Properties predicted by machine learning for real and hypothetical materials

Compound; Functional; Remark; W_sep [J/m²]
orthorhombic LiC(112)/trigonal lanthanum oxide (0001) interface; ML-r2SCAN+rVV10; this method failed a lab check; 0.9